formula & symmetry & system & theory & remark & result \\
\hline
trigonal Ti$_{6}$O(0001) on top of rhombohedral RbLaO$_{2}$(10-14) & - & - & ML-r2SCAN+rVV10 with HSE06 band edges & this method failed a lab check & Schottky barrier Φ$_{n}$ 0.54 eV \\
orthorhombic IrTa$_{2}$Sb & #63 & - & ML-r2SCAN+rVV10 & - & incompressibility 162 GPa \\
Cu(111) on β-silicon nitride-structured Si$_{3}$N$_{4}$(10−10) & - & - & ML-r2SCAN+rVV10 with HSE06 band edges & - & Schottky barrier Φ$_{n}$ 3.70 eV \\
triclinic CuSb$_{3}$H$_{6}$S$_{3}$I & #2 & - & ML-r2SCAN+rVV10 & - & effective mass of holes 2.00 m₀ \\
tetragonal Sc$_{2}$RuIn (001) surface & #123 & - & ML-RPBE & - & adsorption energy of CO calculated with the RPBE functional -2.37 eV \\
hexagonal NbSi$_{2}$(10-10) on top of cubic NaBr(100) & - & - & ML-r2SCAN+rVV10 & this method failed a lab check & ideal work of separation (W$_{sep}$) 0.66 J m⁻² \\
Si$_{26.5}$B$_{6.2}$Zr$_{1.7}$O$_{65.6}$ glass & - & - & ML-r2SCAN+rVV10 & a learned potential made the glass & mass density 2.27 g/cm^3 \\
trigonal In$_{2}$TeO$_{6}$ & #150 & - & ML-r2SCAN meta-GGA & - & static dielectric constant ε$_{0}$ 11.1 \\
ZrGa2BiO4 & P21/c & - & ML-r2SCAN meta-GGA & - & plasma energy 4.40 eV \\
Al$_{0.5}$In$_{0.5}$As/In$_{0.4375}$Al$_{0.5625}$As$_{0.125}$Sb$_{0.875}$ on In$_{0.625}$Al$_{0.375}$As(001) & - & - & ML-HSE06 with spin–orbit coupling & this method failed a lab check & conduction band discontinuity ΔE$_{c}$ (positive if higher in the second layer) 0.47 eV \\
hexagonal CsSnCl$_{3}$ & #194 & at 300 K & ML-r2SCAN+U+rVV10 & - & lattice thermal conductivity κ$_{pure}$ of isotopically pure material 0.47 W/(m K) \\
rhombohedral LiMgTiWO$_{6}$ & #146 & - & ML-r2SCAN+rVV10 & - & predicted energy band gap 0.12 eV \\